BaBeS₂ (No. 122), vacant sulfur site by ML-HSE06 (remark: further charges may be stable) → transition level above valence band (+1/0) 2.57 eV
BaSnₓTi₁₋ₓO₃ (x = 0.25)/Ba₀.₅Sr₀.₅Hf₀.₇₅Sn₀.₂₅O₃ grown on PrScO₃(001) by an ML model of a dielectric-dependent hybrid with spin–orbit coupling (remark: this method failed a lab check) → electron barrier from the first layer into the second 2.51 eV
amorphous Fe64Co11B11Ge14 by ML-r2SCAN (remark: a learned potential made the glass) → density 7.69 g/cm³
In₀.₅Al₀.₅As₀.₀₆₂₅P₀.₉₃₇₅/In₀.₆₈₇₅Ga₀.₃₁₂₅As₀.₁₈₇₅P₀.₈₁₂₅ grown on InP(001) by ML-HSE06 with spin–orbit coupling (remark: this method failed a lab check) → electron barrier from the first layer into the second -0.37 eV
HfMo₂O₈ (No. 12), Mo_Hf + Hf_Mo antisite pair, charge: 0 by ML-r²SCAN+rVV10 → energy to exchange two nearby atoms 2.89 eV
Li₆CaMg₂Ru₃Se₁₂ (No. 13) by ML-r²SCAN+U → shear modulus 31.5 GPa
NaTaO₃ (No. 161), iodine replacing oxygen by ML-r²SCAN with HSE06 band edges (remark: further charges may be stable) → transition level above valence band (+1/0) 4.44 eV
AgRb(BF₄)₂ (No. 147) by ML-r2SCAN → bulk modulus 15.8 GPa
Bi on GaAs(001) by ML-r2SCAN → interface energy 0.64 J/m²
glassy 62.1TiO₂–24.8La₂O₃–13.1B₂O₃ (mol%) by ML-r²SCAN with HSE06's shift (remark: a learned potential made the glass; this method failed a lab check) → estimated Tauc gap 4.41 eV
Re (No. 194), dilute Cr dopant by ML-r2SCAN → heat of solution from its element 0.09 eV
Si0.59375Ge0.40625/Al0.9375Ga0.0625As on InP(001) by ML-HSE06 with spin–orbit coupling (remark: this method failed a lab check) → hole barrier from the first layer into the second 0.67 eV
Mg₂Ag₂Ga (No. 12) by ML-r2SCAN → energy of formation -0.12 eV per atom
1L-PdS₂ supported on Au(111) by ML-r²SCAN+rVV10 with HSE06 band edges (remark: this method failed a lab check) → electron barrier 0.59 eV
CuAlW₂O₈ (No. 13) by ML-r2SCAN → static permittivity 20.1
ZrNb₃Al₂C₂ (No. 156), (11-20) slab by an ML model of the study of adsorption in HSE06 (starting from r²SCAN's structures) → adsorption energy of H by HSE06 -1.14 eV
P4/nmm NdSF(001) on Cmc21 Cs2Se3(010) by ML-r²SCAN+rVV10 with HSE06 band edges (remark: 4f levels left out) → valence offset (film less substrate) -1.60 eV
Bi₂P₄O₁₃ (No. 15) by ML-r2SCAN → mean linear thermal expansion at 300 K 8.8 ppm/K
Hf₂Ga (No. 140), (001) slab by ML-r2SCAN → work function 4.50 eV
Na2Cu2(V2O7)F2 (C2/c) by ML-PBEsol+U → static permittivity 10.5
LuKO4 (C2/c), at 300 K by ML-r²SCAN+U → isotopically pure lattice thermal conductivity 4.5 W/(m K)
CdV₇F₁₆ (No. 71), (011) slab, from the bulk band edges by ML-r²SCAN+U → ionization potential 4.18 eV
α-Zn₂SiO₄(21-31) on top of cubic Si(100), lattice match 2 by ML-r²SCAN+rVV10 with HSE06 band edges → valence offset (film less substrate) -3.42 eV
Cr₄CuNiTe₈ (No. 227) by ML-r2SCAN → estimated band gap 0.00 eV